Approximate values: calculated results with some random noise added.

Entry for sample 4 of silicon contacted by amorphous Hf₀.₅₀Si₀.₅₀ with the Si atom at site 4 of plane 2 (adjacent to 1 Hf and 4 Si) replaced by In: approximate r2SCAN (VASP, relaxed, k points: 4, spin orbit: False) n-SBH change = 0.20 eV.
Within the approximate r²SCAN approximation, the relative energy of the most stable configuration found at 3.73 Å separation (q = +1, closest pair set to zero) for the B_Ga-O_N associate in hexagonal GaN takes the value 0.52 eV.
Estimated pairing energy ((Ga_Ti-v_O)⁰ from Ga_Ti⁻¹ + v_O⁺¹, positive = bound) for the Ga_Ti-v_O associate in rutile (TiO₂) (remark: sensitive to the host's soft mode) (approximate HSE): 0.43 eV.
With approximate r²SCAN, the upper limit of the migration energy for three-dimensional diffusion for vacancy-assisted diffusion of substitutional As on N sites in WC-type TaN (P-6m2) is 8.10 eV.
Method: approximate PBE0; property: pairing energy ((Ga_Al-Si_Al)⁻¹ from Ga_Al⁰ + Si_Al⁻¹, positive = bound); structure: Ga on Al's site next to Si on Al's site in θ-Al2O3 (C2/m); value: about 1.00 eV.
